ML-TASK predicts that Rb4Hf2TaAgO9 (P-1, #2) has a predicted band gap of 3.97 eV.
ML-r2SCAN+rVV10 with HSE06 band edges gives I41md TaAs(103) on Pa-3 MgSe2(100) (remark: this method failed a lab check) an electron barrier of 1.61 eV.